crystal & symmetry & case & theory & remark & result \\
\hline
orthorhombic Li2MoO4 & Pnma, no. 62 & (001) surface & ML-r2SCAN+rVV10 & - & valence band maximum below the vacuum level 7.58 eV \\
a-Si0.69Al0.31O1.41N0.29 & - & - & ML-r2SCAN with HSE06's shift & a learned potential made the glass; this method failed a lab check & predicted Tauc-plot optical bandgap 5.93 eV \\
rhombohedral Sr7Tc6O21 & R-3, no. 148 & - & ML-r2SCAN+rVV10 & - & K0 161 GPa \\
Rb3GeNp2O9 & P-3m1 & - & ML-DFT-r2SCAN & - & E_form -2.56 eV/atom \\
Hf(0001)–monolayer α-In2Se3 (octahedral In down) interface & - & - & ML-r2SCAN+rVV10 & - & unrelaxed work of adhesion 6.13 J/m² \\
monoclinic Rb2La7CoPb2Cl18 & C2/c, no. 15 & - & ML-r2SCAN+rVV10 & - & effective mass of electrons 15.0 m₀ \\
amorphous As16Si2S72Te10 & - & - & ML-r2SCAN+D3 & a learned potential made the glass & predicted E_gap (excl. tail states) 1.77 eV \\
WTi3N4 & Pm-3m & N migration by the vacancy mechanism, path: the easiest & ML-r2SCAN on a learned potential's paths & - & activation barrier for hopping 2.49 eV \\
monoclinic Mg4SnO5 & P21/c, no. 14 & - & ML-DFT-HSE06 & - & predicted Eg 2.39 eV \\
monoclinic Co2Ti2N5 & C2/m, no. 12 & (001) surface & ML-DFT-r2SCAN & - & specific surface energy 0.92 J/m² \\
trigonal NaTlCaCl6 & P-31c, no. 163 & - & ML-r2SCAN+rVV10 & - & predicted Eg 2.87 eV \\
trigonal ordered Mg1.5Zn0.5Ga & P-3m1, no. 164 & (10-10) surface & ML-DFT-r2SCAN & - & work function φ 3.81 eV \\
monoclinic Cu3MoO6 & Cc, no. 9 & - & ML-r2SCANh & - & high-frequency relative permittivity 4.81 \\
orthorhombic Cs7Au5O2 & Immm, no. 71 & - & ML-DFT-r2SCAN & - & high-frequency relative permittivity 4.19 \\
a-Ge42S28Si19Sn11 & - & - & ML-r2SCAN+rVV10 & a learned potential made the glass & density ρ 4.11 g/cm3 \\
monoclinic HfTi2Ag4W & C2/m, no. 12 & (10-1) surface & ML-DFT-r2SCAN & - & specific surface energy 1.55 J/m² \\